Estimated by a model fitted to DFT

ML-predicted HSE06 predicts that Fe on In's site next to interstitial F in bixbyite In2O3 has a defect-pair binding energy for Fe_In(0) + F_i(-1) → Fe_In–F_i(-1) of 0.02 eV.
surrogate HSE06 predicts that Ga on Si's site next to Hf on Si's site in silicon has a binding energy of the pair in charge state 0 of 0.45 eV.
ML-predicted HSE06 predicts that Cl on O's site next to interstitial C in Si2N2O in Cmc21 has a neutral-state association energy of 2.43 eV.
estimated HSE06 gives the first-neighbour pair formed by the P-on-Ge substitution and Mg at a site normally held by Ge in diamond-cubic Ge in Fd-3m a charge-neutral pair binding energy of 1.84 eV.
ML-estimated HSE06 predicts that a complex of calcium substituting for copper and a Cr_i interstitial in cuprite Cu2O has a binding energy at E_F = the valence band's top of -0.79 eV.
ML-HSE06 predicts that an interstitial N atom adjacent to a single Li interstitial in alpha-quartz SiO2 has a binding energy for E_F pinned at the valence band's top of -1.64 eV.
surrogate HSE06 predicts that a missing gallium atom beside tantalum on the gallium site in zinc-blende GaAs has a reaction energy gain for Ta_Ga(+2) + v_Ga(-1) → Ta_Ga–v_Ga(+1) of 0.9 eV.
ML-HSE06 gives Fe on the Ga sublattice immediately neighbouring interstitial Cl in wurtzite GaN a binding energy in the neutral charge state of 1.02 eV.
ML-predicted HSE06 predicts that a complex of an interstitial O atom and Mg at a site normally held by Zr at nearest-neighbour separation in monoclinic ZrO2 in P21/c has a binding energy of the neutral pair of 1.25 eV.
ML-predicted HSE06 gives the Hf_Y-K_i complex in cubic Y2O3 in Ia-3 a binding energy (Fermi level at mid-gap) of -0.07 eV.
surrogate HSE06 gives the B_Ge-Ni_i pair in SiGe, ordered as zinc blende (the real alloy is random) a binding energy of the -1 complex of 0.18 eV.
surrogate HSE06 predicts that Al substituting for Ge paired with interstitial Ni at nearest-neighbour distance in rutile GeO2 in P42/mnm has a binding energy associated with Al_Ge(-1) + Ni_i(0) → Al_Ge–Ni_i(-1) of 0.25 eV.